Output of a DFT surrogate for known or invented materials (not first-principles results).

We ran ML-r2SCAN with HSE06 band edges on the gallium nitride (10-10)/Sr₅Si₃ interface (remark: this method failed a lab check) and found that its electron barrier height is 1.05 eV.